Q: What does ML-r2SCAN with hybrid band edges, after melting in r2SCAN give for the InGaAs2/a-Er0.5Mg0.5O0.91N0.23 interface (remark: this method failed a lab check; 4f levels left out)?
A: The CBO (Er0.5Mg0.5O0.91N0.23 − InGaAs2) is 2.09 eV.

Task: estimate the ML-r2SCAN with hybrid band edges result for the WSe2 monolayer/a-Hf2Nb2O9 interface (remark: a learned potential made the glass; this method failed a lab check).
Answer: CBO (Hf2Nb2O9 − WSe2) 0.14 eV

Task: estimate the ML-r2SCAN with hybrid band edges result for the 4H-SiC/a-TaTmO4 interface (remark: a learned potential made the glass; this method failed a lab check; 4f levels left out).
Answer: CBO (TaTmO4 − 4H-SiC) 0.34 eV

Q: What does ML-r2SCAN with hybrid band edges give for the InAlAs2/a-Sr2La2O5 interface (remark: a learned potential made the glass; this method failed a lab check)?
A: The CBO (Sr2La2O5 − InAlAs2) is 1.40 eV.

Q: What does ML-r2SCAN with hybrid band edges give for amorphous Al0.6In0.4O1.5 on monolayer WSe2 (remark: a learned potential made the glass; this method failed a lab check)?
A: The CBO (Al0.6In0.4O1.5 − WSe2) is -0.41 eV.

Q: What does ML-r2SCAN with hybrid band edges give for the GaN/a-Hf0.8Be0.2O1.8 interface (remark: a learned potential made the glass; this method failed a lab check)?
A: The CBO (Hf0.8Be0.2O1.8 − GaN) is 1.99 eV.

Task: estimate the ML-r2SCAN with hybrid band edges result for amorphous ZrO2 on InGaP2 (remark: a learned potential made the glass; this method failed a lab check).
Answer: CBO (ZrO2 − InGaP2) 1.41 eV

Q: What does ML-r2SCAN with hybrid band edges give for the GaN/a-Zr0.6Pr0.4O1.8 interface (remark: a learned potential made the glass; this method failed a lab check; 4f levels left out)?
A: The CBO (Zr0.6Pr0.4O1.8 − GaN) is 1.53 eV.

Q: What does ML-r2SCAN with hybrid band edges give for the SiGe/a-Be2Y2O5 interface (remark: a learned potential made the glass; this method failed a lab check)?
A: The CBO (Be2Y2O5 − SiGe) is 2.56 eV.

Q: What does ML-r2SCAN with hybrid band edges give for the GaN/a-La0.9Tm0.1O1.5 interface (remark: a learned potential made the glass; this method failed a lab check; 4f levels left out)?
A: The CBO (La0.9Tm0.1O1.5 − GaN) is 1.66 eV.

Q: What does ML-r2SCAN with hybrid band edges give for amorphous Dy0.8Hf0.2O1.6 on Si (remark: a learned potential made the glass; this method failed a lab check; 4f levels left out)?
A: The CBO (Dy0.8Hf0.2O1.6 − Si) is 1.60 eV.

Q: What does ML-r2SCAN with hybrid band edges give for the AlGaAs2/a-Hf0.8Zr0.2O1.22N0.52 interface (remark: a learned potential made the glass; this method failed a lab check)?
A: The CBO (Hf0.8Zr0.2O1.22N0.52 − AlGaAs2) is 0.63 eV.

Task: estimate the ML-r2SCAN with hybrid band edges result for the MoS2 monolayer/a-Ba0.5Si0.5O1.29N0.14 interface (remark: a learned potential made the glass; this method failed a lab check).
Answer: CBO (Ba0.5Si0.5O1.29N0.14 − MoS2) 3.37 eV

Q: What does ML-r2SCAN with hybrid band edges give for amorphous Si0.9Ti0.1O1.71N0.19 on Si (remark: a learned potential made the glass; this method failed a lab check)?
A: The CBO (Si0.9Ti0.1O1.71N0.19 − Si) is 1.91 eV.

Task: estimate the ML-r2SCAN with hybrid band edges result for the WS2 monolayer/a-La0.7Ca0.3O1.35 interface (remark: a learned potential made the glass; this method failed a lab check).
Answer: CBO (La0.7Ca0.3O1.35 − WS2) 3.32 eV

Q: What does ML-r2SCAN with hybrid band edges give for the GaAs/a-Al0.6Ta0.4O1.63N0.18 interface (remark: a learned potential made the glass; this method failed a lab check)?
A: The CBO (Al0.6Ta0.4O1.63N0.18 − GaAs) is 1.54 eV.

Task: estimate the ML-r2SCAN with hybrid band edges result for the InGaAs2/a-Hf0.6Si0.4O1.71N0.19 interface (remark: a learned potential made the glass; this method failed a lab check).
Answer: CBO (Hf0.6Si0.4O1.71N0.19 − InGaAs2) 3.23 eV

Q: What does ML-r2SCAN with hybrid band edges give for the 4H-SiC/a-Ba0.8Zr0.2O1.2 interface (remark: a learned potential made the glass; this method failed a lab check)?
A: The CBO (Ba0.8Zr0.2O1.2 − 4H-SiC) is -0.23 eV.

Q: What does ML-r2SCAN with hybrid band edges give for the MoS2 monolayer/a-Si0.6Hf0.4O2 interface (remark: a learned potential made the glass; this method failed a lab check)?
A: The CBO (Si0.6Hf0.4O2 − MoS2) is 2.66 eV.

Task: estimate the ML-r2SCAN with hybrid band edges result for the GaP/a-La0.6Sc0.4O1.5 interface (remark: a learned potential made the glass; this method failed a lab check).
Answer: CBO (La0.6Sc0.4O1.5 − GaP) 1.37 eV

Q: What does ML-r2SCAN with hybrid band edges give for the SiGe/a-Nd2O3 interface (remark: a learned potential made the glass; this method failed a lab check; 4f levels left out)?
A: The CBO (Nd2O3 − SiGe) is 1.91 eV.

Q: What does ML-r2SCAN with hybrid band edges give for the InAs/a-Zr0.7Ti0.3O1.71N0.19 interface (remark: a learned potential made the glass; this method failed a lab check)?
A: The CBO (Zr0.7Ti0.3O1.71N0.19 − InAs) is 2.26 eV.

Task: estimate the ML-r2SCAN with hybrid band edges result for amorphous La0.9Ho0.1O1.09N0.27 on 4H-SiC (remark: a learned potential made the glass; this method failed a lab check; 4f levels left out).
Answer: CBO (La0.9Ho0.1O1.09N0.27 − 4H-SiC) -0.26 eV

Q: What does ML-r2SCAN with hybrid band edges give for the GaN/a-LuN interface (remark: a learned potential made the glass; this method failed a lab check)?
A: The CBO (LuN − GaN) is 0.23 eV.